Values estimated by a neural network for known or invented materials (not calculations):

Al2O3 on a SiGe substrate by ML-r²SCAN with hybrid band edges (remark: a learned potential made the glass; this method failed a lab check) => electron barrier 2.07 eV
In2S3 on a 4H-SiC substrate by ML-r²SCAN with hybrid band edges (remark: a learned potential made the glass; this method failed a lab check) => electron barrier -0.85 eV
Co0.6In0.4O1.5 on a 3C-SiC substrate by ML-r²SCAN with hybrid band edges (remark: a learned potential made the glass; this method failed a lab check) => electron barrier -0.26 eV
Ge0.9La0.1O1.95 on a 4H-SiC substrate by ML-r²SCAN with hybrid band edges (remark: a learned potential made the glass; this method failed a lab check) => electron barrier 0.09 eV
Nb0.9Dy0.1O2.4 on a 4H-SiC substrate by ML-r²SCAN with hybrid band edges (remark: a learned potential made the glass; this method failed a lab check; 4f levels left out) => electron barrier -0.20 eV
Sr0.8In0.2O1.1 on a Ge substrate by ML-r²SCAN with hybrid band edges (remark: a learned potential made the glass; this method failed a lab check) => electron barrier 1.27 eV
Tm0.8Sc0.2O1.5 on a GaN substrate by ML-r²SCAN with hybrid band edges (remark: a learned potential made the glass; this method failed a lab check; 4f levels left out) => electron barrier 1.46 eV
Nb0.9Lu0.1O2.4 on a GaN substrate by ML-r²SCAN with hybrid band edges (remark: a learned potential made the glass; this method failed a lab check) => electron barrier 0.82 eV
Ho0.5Sr0.5O1.07N0.12 on a GaN substrate by ML-r²SCAN with hybrid band edges (remark: a learned potential made the glass; this method failed a lab check; 4f levels left out) => electron barrier 1.07 eV
amorphous Mg1O0.73N0.18 on GaN by ML-r²SCAN with hybrid band edges (remark: a learned potential made the glass; this method failed a lab check) => electron barrier 0.15 eV
Zn0.9Al0.1O1.05 on a single-layer MoS2 substrate by ML-r²SCAN with hybrid band edges (remark: a learned potential made the glass; this method failed a lab check) => electron barrier 0.72 eV
Al0.5Sc0.5O1.29N0.14 on a single-layer MoS2 substrate by ML-r²SCAN with hybrid band edges (remark: a learned potential made the glass; this method failed a lab check) => electron barrier 2.53 eV
Eu0.6Si0.4O1.7 on a 4H-SiC substrate by ML-r²SCAN with hybrid band edges (remark: a learned potential made the glass; this method failed a lab check) => electron barrier 1.15 eV
amorphous Nd0.9In0.1O1.5 on 4H-SiC by ML-r²SCAN with hybrid band edges (remark: a learned potential made the glass; this method failed a lab check; 4f levels left out) => electron barrier -0.53 eV
Ga0.8Hf0.2O0.97N0.42 on a 4H-SiC substrate by ML-r²SCAN with hybrid band edges (remark: a learned potential made the glass; this method failed a lab check) => electron barrier -0.76 eV
Al0.5Si0.5O1.07N0.46 on a single-layer MoTe2 substrate by ML-r²SCAN with hybrid band edges (remark: a learned potential made the glass; this method failed a lab check) => electron barrier 1.64 eV
MgTiO3 on a single-layer MoTe2 substrate by ML-r²SCAN with hybrid band edges (remark: a learned potential made the glass; this method failed a lab check) => electron barrier 1.25 eV
Ti0.6Mg0.4O1.6 on an InP substrate by ML-r²SCAN with hybrid band edges (remark: a learned potential made the glass; this method failed a lab check) => electron barrier 1.68 eV
amorphous GeO2 on GaN by ML-r²SCAN with hybrid band edges (remark: a learned potential made the glass; this method failed a lab check) => electron barrier 0.94 eV
Nb2O5 on a SiGe3 substrate by ML-r²SCAN with hybrid band edges (remark: a learned potential made the glass; this method failed a lab check) => electron barrier 0.63 eV
amorphous Al0.9Nb0.1O1.6 on GaN by ML-r²SCAN with hybrid band edges (remark: a learned potential made the glass; this method failed a lab check) => electron barrier 2.26 eV
GeO on a 3C-SiC substrate by ML-r²SCAN with hybrid band edges (remark: a learned potential made the glass; this method failed a lab check) => electron barrier 1.50 eV
Tm0.6Dy0.4O1.5 on a 4H-SiC substrate by ML-r²SCAN with hybrid band edges (remark: a learned potential made the glass; this method failed a lab check; 4f levels left out) => electron barrier -0.10 eV
amorphous Hf0.8Al0.2O1.9 on monolayer MoSe2 by ML-r²SCAN with hybrid band edges (remark: a learned potential made the glass; this method failed a lab check) => electron barrier 1.92 eV
amorphous Hf0.7Sc0.3O1.13N0.48 on GaN by ML-r²SCAN with hybrid band edges (remark: a learned potential made the glass; this method failed a lab check) => electron barrier 1.09 eV
Ca0.7La0.3O0.99N0.11 on a GaN substrate by ML-r²SCAN with hybrid band edges (remark: a learned potential made the glass; this method failed a lab check) => electron barrier 0.74 eV
amorphous CaO on 4H-SiC by ML-r²SCAN with hybrid band edges (remark: a learned potential made the glass; this method failed a lab check) => electron barrier -0.60 eV
Tm2O3 on a single-layer WSe2 substrate by ML-r²SCAN with hybrid band edges (remark: a learned potential made the glass; this method failed a lab check; 4f levels left out) => electron barrier 2.48 eV
Zn0.9Sc0.1O1.05 on a GaP substrate by ML-r²SCAN with hybrid band edges (remark: a learned potential made the glass; this method failed a lab check) => electron barrier -0.77 eV
Y0.7Hf0.3O1.41N0.16 on a GaN substrate by ML-r²SCAN with hybrid band edges (remark: a learned potential made the glass; this method failed a lab check) => electron barrier 1.45 eV
B0.8Si0.2O1.6 on a single-layer WSe2 substrate by ML-r²SCAN with hybrid band edges (remark: a learned potential made the glass; this method failed a lab check) => electron barrier 2.82 eV
Be0.6La0.4O1.2 on a 4H-SiC substrate by ML-r²SCAN with hybrid band edges (remark: a learned potential made the glass; this method failed a lab check) => electron barrier 0.93 eV